Machine-learning estimates, not calculations

formula & theory & remark & work of separation [J/m²] \\
\hline
rock-salt HoAs(100) with an orthorhombic Y₃Ge₅(010) overlayer & surrogate r2SCAN+rVV10 & - & 1.16 \\
P63/mmc V2GaC(0001) on Fm-3m Cs2PbCl6(100) & surrogate r2SCAN+rVV10 & this method failed a lab check: work of separation & 0.77 \\